Surrogate-model predictions

{"formula": "InNbO4(110) on TeO2(110)", "xc": "ML-predicted r2SCAN+rVV10", "interfacial work of separation [J m-2]": 0.98}